{"formula": "Hf4Fe2CoGe10", "sg": "Pmmm", "xc": "ML-DFT (r2SCAN)", "abs. cross section per particle volume (small sphere in water, 400–700 nm) [μm²/μm³]": 11}
{"formula": "trigonal Co2Ta4Mn3", "sg": "P-3m1", "xc": "ML-DFT (r2SCAN)", "abs. cross section per particle volume (small sphere in water, 400–700 nm) [μm²/μm³]": 9}
{"formula": "CaCu2AgAs2", "sg": "P-3m1", "xc": "ML-DFT (r2SCAN)", "abs. cross section per particle volume (small sphere in water, 400–700 nm) [μm²/μm³]": 13}
{"formula": "tetragonal Sr2Au3Sc5", "sg": "P-4m2", "xc": "ML-DFT (r2SCAN)", "abs. cross section per particle volume (small sphere in water, 400–700 nm) [μm²/μm³]": 27}
{"formula": "orthorhombic TiPdO4", "sg": "Cmmm", "xc": "ML-DFT (r2SCAN)", "abs. cross section per particle volume (small sphere in water, 400–700 nm) [μm²/μm³]": 7.2}
{"formula": "monoclinic Po3O2Se2", "sg": "C2/m", "xc": "ML-r²SCAN+rVV10", "abs. cross section per particle volume (small sphere in water, 400–700 nm) [μm²/μm³]": 12}
{"formula": "rhombohedral Ca3Ga4Bi", "sg": "R-3m", "xc": "ML-DFT (r2SCAN)", "abs. cross section per particle volume (small sphere in water, 400–700 nm) [μm²/μm³]": 16}
{"formula": "tetragonal Cu5Si3F", "sg": "I4/mcm", "xc": "ML-DFT (r2SCAN)", "abs. cross section per particle volume (small sphere in water, 400–700 nm) [μm²/μm³]": 14}
{"formula": "monoclinic Pd4In5Ga", "sg": "C2/m", "xc": "ML-DFT (r2SCAN)", "abs. cross section per particle volume (small sphere in water, 400–700 nm) [μm²/μm³]": 19}
{"formula": "HfTaNbSi", "sg": "Cmcm", "xc": "ML-DFT (r2SCAN)", "abs. cross section per particle volume (small sphere in water, 400–700 nm) [μm²/μm³]": 13}
{"formula": "orthorhombic U4NiAs4Ru3", "sg": "Pnma", "xc": "ML-DFT (r2SCAN)", "abs. cross section per particle volume (small sphere in water, 400–700 nm) [μm²/μm³]": 12}
{"formula": "triclinic Yb4Pt7As6", "sg": "P1", "xc": "ML-DFT (r2SCAN)", "abs. cross section per particle volume (small sphere in water, 400–700 nm) [μm²/μm³]": 16}
{"formula": "monoclinic LaPtCd", "sg": "C2/m", "xc": "ML-DFT (r2SCAN)", "abs. cross section per particle volume (small sphere in water, 400–700 nm) [μm²/μm³]": 20}
{"formula": "EuRhAl2Ga4", "sg": "R-3m", "xc": "ML-DFT (r2SCAN)", "abs. cross section per particle volume (small sphere in water, 400–700 nm) [μm²/μm³]": 14}
{"formula": "rhombohedral Y6Hf2Nb2Al10Fe", "sg": "R3", "xc": "ML-DFT (r2SCAN)", "abs. cross section per particle volume (small sphere in water, 400–700 nm) [μm²/μm³]": 14}
{"formula": "trigonal SrMgLa2Ge2", "sg": "P-3m1", "xc": "ML-DFT (r2SCAN)", "abs. cross section per particle volume (small sphere in water, 400–700 nm) [μm²/μm³]": 15}